Estimated by a model fitted to DFT

surrogate r2SCAN+rVV10 gives C2/m TaSb2(10-1) on P63/mmc Cd(10-10) a work of interfacial separation of 1 J/m^2.

surrogate r2SCAN+rVV10 gives P6/mmm BaAg5(11-21) on Pbam Pb3O4(100) (remark: this method failed a lab check: work of separation) a work of interfacial separation of 1.2 J/m^2.